Predictions of a model fitted to DFT for real and hypothetical materials (not simulated directly):

TiCrFe (space group Imma, no. 74) | ML-r²SCAN | resistivity times mean free path along worst axis 15.1 ×10⁻¹⁶ Ω m²
Zr2AuZn2 (space group P4/mbm) | ML-r²SCAN | resistivity times mean free path along worst axis 32.6 ×10⁻¹⁶ Ω m²
NbCrPd6 (space group P4/mmm) | ML-r²SCAN | resistivity times mean free path along worst axis 36.5 ×10⁻¹⁶ Ω m²
Mn$_{2}$Ni$_{4}$GaCo (space group P4/mmm, no. 123) | ML-r²SCAN | resistivity times mean free path along worst axis 11.1 ×10⁻¹⁶ Ω m²